Estimates for ideal, clean interfaces

{"compound": "P6/mmm YCu5(10-10) on Fm-3m Ag(110)", "method": "surrogate r2SCAN+rVV10", "work of separation [J/m²]": 2.38}
{"compound": "Cmcm NiB(111) on Immm LiC(101)", "method": "surrogate r2SCAN+rVV10", "remark": "this method failed a lab check: work of separation", "work of separation [J/m²]": 0.76}